Surrogate-model predictions

| crystal | symmetry | case | theory | remark | result |
|---|---|---|---|---|---|
| alpha-aluminium oxide | - | C at the Al position paired with P at the Al position | ML-predicted HSE06 | shallow levels aren't counted | (0/+) level relative to the valence band maximum 4.73 eV |
| hexagonal La2O3 | P-3m1 | Al on La's site next to C on La's site | ML-HSE06 | shallow levels aren't counted | (4+/5+) level relative to the valence band maximum 0.13 eV |
| HZO (HfZrO4) | Pc | Zr vacancy defect paired with an interstitial Na atom, ordered mixed crystal | ML-HSE06 | shallow levels aren't counted | (−/0) level relative to the valence band maximum 1.45 eV |
| monoclinic zirconium oxide | - | F at the O position paired with W at the Zr position | ML-estimated HSE06 | shallow levels aren't counted | (2−/−) level relative to the valence band maximum 5.14 eV |
| diamond cubic silicon | - | Te substitutional paired with an interstitial Na atom | estimated HSE06 | shallow levels aren't counted | (+/2+) level relative to the valence band maximum 0.36 eV |
| 4H-SiC | P63mc | Ge on C's site next to interstitial Fe | estimated HSE06 | shallow levels aren't counted | (0/+) level relative to the valence band maximum 2.15 eV |
| wurtzite AlN | P63mc | vacancy of Al next to interstitial Na | ML-HSE06 | shallow levels aren't counted | (0/+) level relative to the valence band maximum 1.07 eV |
| monoclinic HfO2 | P21/c | Li on Hf's site next to N on O's site | surrogate HSE06 | shallow levels aren't counted | (+/2+) level relative to the valence band maximum 1.69 eV |